Estimated by a model fitted to DFT

Crystal, Theory, Work of separation [J/m^2]
tetragonal ZrO2(100)/orthorhombic LiC(011) junction, ML-predicted r2SCAN+rVV10, 1.52